Estimated by a model fitted to DFT

ML-hybrid DFT (HSE06) gives Cu$_{\mathrm{Hf}}$–W$_{\mathrm{Hf}}$ in ferroelectric orthorhombic hafnium oxide a binding energy of the complex (isolated defects minus complex) for Cu$_{\mathrm{Hf}}$[+] + W$_{\mathrm{Hf}}$[2+] ⇌ (Cu$_{\mathrm{Hf}}$–W$_{\mathrm{Hf}}$)[3+] of 0.13 eV.
ML-DFT (r2SCAN) predicts that N migration by the interstitial mechanism in ZrO2 in P21/c (monoclinic, charge -1) has a migration barrier of 1.88 eV.
surrogate hybrid DFT (HSE06) gives Sb on Al's site next to Zn on Al's site in α-Al2O3 in R-3c a binding energy of the complex (isolated defects minus complex) for Sb$_{\mathrm{Al}}$[2+] + Zn$_{\mathrm{Al}}$[-] ⇌ (Sb$_{\mathrm{Al}}$–Zn$_{\mathrm{Al}}$)[+] of 1.11 eV.
surrogate hybrid DFT (HSE06) predicts that C$_{\mathrm{O}}$–Mn$_{\mathrm{i}}$ in cubic scandium oxide (remark: shallow levels aren't counted) has a (5+/3+) defect level above the top of the valence band of 2.14 eV.
estimated hybrid DFT (HSE06) gives Mg$_{\mathrm{Sn}}$–Mg$_{\mathrm{Sn}}$ in cassiterite (tin dioxide) a binding energy of the complex (isolated defects minus complex) for Mg$_{\mathrm{Sn}}$[0] + Mg$_{\mathrm{Sn}}$[0] ⇌ (Mg$_{\mathrm{Sn}}$–Mg$_{\mathrm{Sn}}$)[0] of 1.73 eV.
surrogate hybrid DFT (HSE06) predicts that V$_{\mathrm{C}}$-mediated Re$_{\mathrm{C}}$ diffusion in silicon carbide in F-43m, cubic (3C, q=+1) has a migration barrier of 5.54 eV.
ML-estimated hybrid DFT (HSE06) predicts that Ag on Zn's site next to B on Zn's site in B4 ZnO has a binding energy of the complex (isolated defects minus complex) for Ag$_{\mathrm{Zn}}$[-] + B$_{\mathrm{Zn}}$[+] ⇌ (Ag$_{\mathrm{Zn}}$–B$_{\mathrm{Zn}}$)[0] of 0.78 eV.
ML-predicted hybrid DFT (HSE06) predicts that La$_{\mathrm{B}}$–O$_{\mathrm{i}}$ in hexagonal boron nitride has a binding energy of the complex (isolated defects minus complex) for neutral defects of 2.02 eV.